Machine-learning estimates, not calculations

CaCu5-type ThIr₅(0001)/cubic SrN₂O₆(111)
functional: surrogate r2SCAN+rVV10
remark: this method failed a lab check: work of separation
work of separation: 0.86 J/m²

tetragonal Bi₂O₂Se(101)/orthorhombic BaSi₂O₅(100)
functional: surrogate r2SCAN+rVV10
work of separation: 0.5 J/m²

SnSe(100) (Pnma)/cubic Mg₂Ge(110)
functional: surrogate r2SCAN+rVV10
work of separation: 0.87 J/m²

cubic YbHg(111)/trigonal Ni₂In₃(011̄1)
functional: surrogate r2SCAN+rVV10
work of separation: 1.95 J/m²

tetragonal SnO₂(100)/TiSi2-type RuAl₂(111)
functional: surrogate r2SCAN+rVV10
work of separation: 2.1 J/m²

cubic ZrIr₃(111)/cubic YPd₃(111)
functional: surrogate r2SCAN+rVV10
work of separation: 4.38 J/m²

Pm-3m VRh3(110) on Pn-3m Ag2O(110)
functional: surrogate r2SCAN+rVV10
remark: this method failed a lab check: work of separation
work of separation: 4.11 J/m²

hexagonal Ti(101̄0)/rhombohedral ZnPdF₆(0001)
functional: surrogate r2SCAN+rVV10
remark: this method failed a lab check: work of separation
work of separation: 9.1 J/m²

L10 MnPt(001)/hexagonal AuSn(101̄0)
functional: surrogate r2SCAN+rVV10
work of separation: 2.44 J/m²

R-3 Ba2BiSbO6(01-12) on Fm-3m SrS(100)
functional: surrogate r2SCAN+rVV10
work of separation: 0.74 J/m²

R-3c LaAlO3(01-12) on I-4 ZnGa2Se4(100)
functional: surrogate r2SCAN+rVV10
work of separation: 0.35 J/m²

tetragonal WSi₂(001)/orthorhombic Zr₃AlN(021)
functional: surrogate r2SCAN+rVV10
work of separation: 4.02 J/m²